Estimated by a model fitted to DFT

formula  theory  remark  work of separation [J/m²]
ZnO<sub>2</sub>H<sub>2</sub>(001) with a NbGa<sub>3</sub>(101) overlayer  ML-estimated r²SCAN+rVV10  this method failed a lab check: work of separation  1.35
Ni(111) on OsB2(110) (ruthenium diboride structure)  ML-estimated r²SCAN+rVV10  this method has passed no lab check, and failed one on pairs that react  4.12
I4/mmm Pt2Si(101) on P63mc CdBr2(0001) [4H polytype]  ML-estimated r²SCAN+rVV10  this method failed a lab check: work of separation  0.5
Fm-3m DyH2(111) on P-4m2 HgCdTe2(100) [zincblende (110)]  ML-estimated r²SCAN+rVV10  this method failed a lab check: work of separation  1.23
W(110) bonded to WB(110)  ML-estimated r²SCAN+rVV10  this method has passed no lab check, and failed one on pairs that react  4.96
Ti<sub>3</sub>Al(10-10) with a NbB<sub>2</sub>(10-11) overlayer  ML-estimated r²SCAN+rVV10  -  4.12
ZnTiO<sub>3</sub>(0001) with a Mg<sub>2</sub>Si(111) overlayer  ML-estimated r²SCAN+rVV10  -  1.59
Ca<sub>4</sub>Sb<sub>2</sub>O(001) with a MoSi<sub>2</sub>(001) overlayer  ML-estimated r²SCAN+rVV10  this method failed a lab check: work of separation  1.1
Ta<sub>2</sub>C(0001) with a NbAu<sub>2</sub>(10-10) overlayer  ML-estimated r²SCAN+rVV10  -  5.18
Ag<sub>3</sub>PO<sub>4</sub>(110) with a NiAs(10-10) overlayer  ML-estimated r²SCAN+rVV10  this method failed a lab check: work of separation  1.15
V<sub>3</sub>Si(110) with a NbSe<sub>2</sub>(0001) overlayer  ML-estimated r²SCAN+rVV10  -  2.55
P63/mmc AlTi4N3(0001) on F-43m ZnSe(111)A  ML-estimated r²SCAN+rVV10  this method failed a lab check: work of separation  2.68
Ag<sub>3</sub>Sn(100) with a WC(10-11) overlayer  ML-estimated r²SCAN+rVV10  -  2.76
SnO<sub>2</sub>(110) with a Li<sub>2</sub>Te(111) overlayer  ML-estimated r²SCAN+rVV10  -  0.87
LaPd<sub>3</sub>(100) with a tetragonal MoO<sub>2</sub>(100) overlayer  ML-estimated r²SCAN+rVV10  -  1.97
Nb<sub>3</sub>Se<sub>4</sub>(11-20) with a Co<sub>2</sub>FeSi(111) overlayer  ML-estimated r²SCAN+rVV10  -  2.01
LaSF(001) with a Ta<sub>2</sub>Si(101) overlayer  ML-estimated r²SCAN+rVV10  this method failed a lab check: work of separation  1.75
BAs(111)B with a trigonal La<sub>2</sub>O<sub>3</sub>(0001) overlayer  ML-estimated r²SCAN+rVV10  -  1.35
MgAu(110) with a PtSn<sub>2</sub>(110) overlayer  ML-estimated r²SCAN+rVV10  -  1.69
Rh(111) bonded to B-ended NbB<sub>2</sub>(0001)  ML-estimated r²SCAN+rVV10  this method has passed no lab check, and failed one on pairs that react  5
I4/mcm Cr5B3(101) on P-6m2 ZrTe(10-10)  ML-estimated r²SCAN+rVV10  -  1.91
RbSmS<sub>2</sub>(0001) with an Y<sub>5</sub>Ge<sub>3</sub>(0001) overlayer  ML-estimated r²SCAN+rVV10  this method failed a lab check: work of separation  0.99
Ba<sub>3</sub>In<sub>2</sub>O<sub>6</sub>(001) with a ZrTe<sub>3</sub>(001) overlayer  ML-estimated r²SCAN+rVV10  this method failed a lab check: work of separation  0.35
cubic SrZrO<sub>3</sub>(100) with a bcc W(100) overlayer  ML-estimated r²SCAN+rVV10  this method failed a lab check: work of separation  2.26
LaNi<sub>2</sub>(111) with a ThIr<sub>5</sub>(11-21) overlayer  ML-estimated r²SCAN+rVV10  -  3.74
Au(111) bonded to V-ended VB<sub>2</sub>(0001)  ML-estimated r²SCAN+rVV10  this method has passed no lab check, and failed one on pairs that react  4.3
PtSi(011) with a RuO<sub>2</sub>(101) overlayer  ML-estimated r²SCAN+rVV10  -  2.34
Ni<sub>2</sub>In<sub>3</sub>(0001) with a ZrSi(010) overlayer  ML-estimated r²SCAN+rVV10  -  1.75
I4/mcm Mo5Si3(101) on P-6m2 LiPd(10-11)  ML-estimated r²SCAN+rVV10  -  2.84
P42/mnm IrO2(110) on R-3m LiPb(11-20)  ML-estimated r²SCAN+rVV10  -  2.26
HfTe<sub>3</sub>(001) with a TiC(100) overlayer  ML-estimated r²SCAN+rVV10  -  0.68
MoGe<sub>2</sub>(101) with a Fe<sub>2</sub>B(001) overlayer  ML-estimated r²SCAN+rVV10  -  3.75